Estimates for ideal, clean interfaces

cubic YbHg (110)/body-centered cubic Mo (100) junction | ML-predicted r²SCAN+rVV10 | work of separation: 2.74 J/m²
monoclinic NbSb₂ (001)/cubic NaCl (100) junction | ML-predicted r²SCAN+rVV10 (remark: this method failed a lab check: work of separation) | work of separation: 0.56 J/m²
tetragonal SnO₂ (100)/orthorhombic CaZrO₃ (100) junction | ML-predicted r²SCAN+rVV10 | work of separation: 2.12 J/m²
P-4m2 AlInP2(100) [zincblende (110)] on Immm Sr2PdO3(001) | ML-predicted r²SCAN+rVV10 | work of separation: 0.94 J/m²
tetragonal Mn₂Au (103)/D03 Fe₃Si (110) junction | ML-predicted r²SCAN+rVV10 | work of separation: 3.25 J/m²
bct In (110)/hexagonal Ti₂GaC (101̄0) junction | ML-predicted r²SCAN+rVV10 | work of separation: 1.7 J/m²
hexagonal NbSe₂ (0001)/tetragonal Ca₂ZnN₂ (001) junction | ML-predicted r²SCAN+rVV10 (remark: this method failed a lab check: work of separation) | work of separation: 0.85 J/m²
β-Co (100)/quartz-type AlAsO₄ (011̄2) junction | ML-predicted r²SCAN+rVV10 (remark: this method failed a lab check: work of separation) | work of separation: 1.67 J/m²